Surrogate-model predictions

crystal	method	remark	result
fcc Cu(110) deposited on trigonal ZrTe2(0001)	estimated r2SCAN+rVV10	-	ideal work of separation (W_sep) 1.24 J/m2
trigonal SiTe2(0001) deposited on hexagonal Zr5Si3(10-10)	estimated r2SCAN+rVV10	-	ideal work of separation (W_sep) 2.7 J/m2
C2/c SnNb2O6(100) on Cmcm Ta3N5(001)	estimated r2SCAN+rVV10	-	ideal work of separation (W_sep) 1.27 J/m2
orthorhombic CaTiO3(001) deposited on cubic Cu3TaSe4(110)	estimated r2SCAN+rVV10	-	ideal work of separation (W_sep) 0.86 J/m2
tetragonal CoGa3(111) deposited on rhombohedral Sb2Te3(0001)	estimated r2SCAN+rVV10	this method failed a lab check: work of separation	ideal work of separation (W_sep) 0.72 J/m2
trigonal PtSe2(0001) deposited on monoclinic Ni5Ge3(100)	estimated r2SCAN+rVV10	-	ideal work of separation (W_sep) 1.35 J/m2
413 MAX phase AlTi4N3(0001) deposited on trigonal MgCl2(0001)	estimated r2SCAN+rVV10	this method failed a lab check: work of separation	ideal work of separation (W_sep) 0.19 J/m2
orthorhombic SrSn(010) deposited on tetragonal CoGa3(111)	estimated r2SCAN+rVV10	-	ideal work of separation (W_sep) 1.17 J/m2
cubic ZnGa2O4(110) deposited on tetragonal AlInAs2(112) [zincblende (110)]	estimated r2SCAN+rVV10	-	ideal work of separation (W_sep) 1.4 J/m2
spinel ZnCr2O4(100) deposited on orthorhombic KNbO3(100)	estimated r2SCAN+rVV10	-	ideal work of separation (W_sep) 1.33 J/m2
R-3m AgScO2(01-12) on P42/mnm SnO2(110)	estimated r2SCAN+rVV10	-	ideal work of separation (W_sep) 1.87 J/m2
Cu(001) on NaF(001) (rock salt structure)	estimated r2SCAN+rVV10	this method failed a lab check: a work of adhesion's change between two substrates	separation work 0.41 J/m2
anti-ThCr2Si2-type La2BiO2(101) deposited on CsCl-type YbIn(110)	estimated r2SCAN+rVV10	-	ideal work of separation (W_sep) 1.5 J/m2
tetragonal Mn2Au(103) deposited on tetragonal NbAs(103)	estimated r2SCAN+rVV10	-	ideal work of separation (W_sep) 2.26 J/m2
B2 HoRh(110) deposited on rhombohedral YOF(01-12)	estimated r2SCAN+rVV10	this method failed a lab check: work of separation	ideal work of separation (W_sep) 1.14 J/m2
TiSi2(001) [Cmcm] deposited on antifluorite Rh2P(100)	estimated r2SCAN+rVV10	-	ideal work of separation (W_sep) 4.79 J/m2